Estimates, from a fitted model

# ML-estimated band gap E_g [eV]; ML-estimated high-frequency dielectric constant; ML-estimated enthalpy of formation [eV per atom]
Eu₀.₉₆Sr₀.₀₄Sb₂S₄ | 1.2, 8.8, -0.91
GaAs0.1Sb0.9 | 0.65, 14.3, -0.23
LaH₃CSeO₇ | 5.5, 3.02, -1.73
Ca2 Sn1 Te4 | 0.78, 7.5, -1.07
Ag₀.₆₃₅Ga₀.₆₂S₂Si₀.₂₂₅Sn₀.₁₅ (I4̄2d, no. 122) | 2.7, 5.6, -0.68
Cu2 Ge1 Hg1 O4 | 1.3, 5.4, -1.00
As2 Ba1 Cu3 O13 Te2 | 2.7, 3.70, -1.44
Al4 Cu2 Te7 | 2.1, 7.4, -0.52
Cd1 Ce1 Rb1 Se3 | 2.3, 4.57, -1.59
O6 Sc2 Zn3 | 4.1, 3.82, -2.76
Cu3 O3 Sm1 | 2.2, 6.1, -1.73
CsAuF4 (C2/c) | 3.5, 2.32, -1.88
Ba₀.₉Eu₀.₁TiO₃ (Pm3̄m, no. 221) | 3.1, 5.5, -3.46
MgSe₀.₈₅S₀.₁₅ | 4.3, 5.7, -1.55
Cs₂CuCl₂.₈Br₁.₂ (I4/mmm, no. 139) | 1.9, 3.25, -1.63
Te₀.₇₄Se₀.₂₆ | 0.67, 19.6, -0.04
Er2 Pt2 Se7 | 0.9, 11.8, -1.09
Sb4 Si3 (Fd3̄m, no. 227) | 0.63, 18.3, 0.10
Ge1 K2 Te3 | 1.2, 5.6, -0.73
Cu₀.₉₇Al₀.₉Se₂.₀₃ | 2.6, 6.1, -0.77
MgV2Te2O10 (P-1) | 2.5, 5.1, -1.98
Nb4 Ni1 Pt2 S8 Se5 | 0.63, 16.2, -0.79
O4 P1 Rb1 Zn1 | 6.3, 2.43, -2.47
AgHgAlSe3 (Cm) | 1.5, 7.1, -0.55
Dy₀.₇Bi₀.₃SeI | 1.4, 7.0, -1.35
Ag3Te2Rh | 0.18, 16.2, -0.15
Fe1 Na1 Se2 | 0.8, 6.8, -0.73
Cu0.16Li0.84GaO2 | 3.1, 3.15, -2.19
CdSe₀.₉₉Te₀.₀₁ | 1.7, 6.2, -0.73
Sr₀.₈Eu₀.₂Bi₂S₄ | 1.0, 10.6, -0.94
Zn₀.₇Mn₀.₃Ga₂Se₄ | 2.4, 6.5, -0.81
B3 Sr1 | 1.4, 9.4, -0.40